Estimated by a model fitted to DFT

surrogate r²SCAN+rVV10 run on cubic BAs(111)B on a tetragonal Bi2O2Te(112) substrate finished: separation work = 1.84 J/m2
surrogate r²SCAN+rVV10 run on orthorhombic ZrTe5(010) on a cubic Ir(110) substrate finished: separation work = 1.98 J/m2
surrogate r²SCAN+rVV10 run on tetragonal MoO2(101) on a CsCl-type HoRh(110) substrate finished: separation work = 2.94 J/m2
surrogate r²SCAN+rVV10 run on P-3m1 ZrTe2(0001) on P4mm PbTiO3(100) (remark: this method failed a lab check: work of separation) finished: separation work = 0.35 J/m2
surrogate r²SCAN+rVV10 run on orthorhombic RuP2(101) on a hexagonal InN(11-20) substrate finished: separation work = 2.73 J/m2
surrogate r²SCAN+rVV10 run on CuAu(101) on top of Ta2O5(111) (remark: this method failed a lab check: a work of adhesion's change between two substrates) finished: ideal work of separation (W_sep) = 0.68 J/m2
surrogate r²SCAN+rVV10 run on TiO2(100) [P4_2/mnm] on a cubic AgBr(100) substrate finished: separation work = 0.34 J/m2
surrogate r²SCAN+rVV10 run on cubic LaTe(100) on a cubic MgAu(110) substrate finished: separation work = 1.28 J/m2